Estimates from a network trained on simulations (not simulated directly):

formula	symmetry	method	result
hexagonal PtRhScV	P-62m, #189	ML-r2SCAN meta-GGA	Fermi velocity vF (rms) 2.85 ×10⁵ m/s
hexagonal Bi2In2Sr	P63/mmc, #194	ML-r2SCAN+rVV10	average sound velocity 1.93 km/s
hexagonal Mg6Sc2Te13Ti3	P-6m2, #187	ML-r2SCAN meta-GGA	Fermi velocity vF (rms) 1.71 ×10⁵ m/s
BaCa4Ag	P21/m	ML-r2SCAN meta-GGA	dip reflectance 50.4 %